Estimated by a model fitted to DFT

I4/mcm V5Si3(101) on Pm-3m SrMg(110) was studied in ML-predicted r2SCAN+rVV10, where its separation work equals 2.17 J/m2.

Within ML-predicted r2SCAN+rVV10, a LiBr(100) (Fm-3m)/GaN(110) (F-43m) stack is found to have a separation work of 0.49 J/m2.